Predictions of a model fitted to DFT

We ran ML-r²SCAN+rVV10 on cubic CaO (100)/fcc Pt (100) (remark: this method failed a lab check) and found that its work of separation is 1.5 J m-2.